Surrogate-model predictions

At the ML-estimated r²SCAN+rVV10 level, an orthorhombic Pd₃B (001)/orthorhombic ZrSi₂ (021) junction shows a W_sep of 3.1 J m-2.
According to ML-estimated r²SCAN+rVV10, P63/mmc Ti(10-10) on C2/m NbAs2(20-1) has a W_sep of 3.8 J m-2.
According to ML-estimated r²SCAN+rVV10, Sr (001) bonded to TaN-terminated ε-TaN-structured TaN (0001) (remark: this method has passed no lab check, and failed one on pairs that react) has a W_sep of 2.5 J m-2.
At the ML-estimated r²SCAN+rVV10 level, a rhombohedral NiS (11-20)/orthorhombic Zr₃AlN (001) junction shows a W_sep of 3.4 J m-2.
At the ML-estimated r²SCAN+rVV10 level, Mg (0001) bonded to Al-terminated LiAlO₂ (101) (remark: this method failed a lab check: a work of adhesion's change between two substrates) shows a W_sep of 1.4 J m-2.
At the ML-estimated r²SCAN+rVV10 level, Pm-3m ThRh3(110) on I-42m V3S(110) shows a W_sep of 4.1 J m-2.
At the ML-estimated r²SCAN+rVV10 level, I4/mcm Mo5Si3(101) on P4/mmm FePd(101) shows a W_sep of 3.9 J m-2.
According to ML-estimated r²SCAN+rVV10, Pbcn FeAl3Si2(110) on R-3m RbLaS2(10-14) (remark: this method failed a lab check: work of separation) has a W_sep of 0.8 J m-2.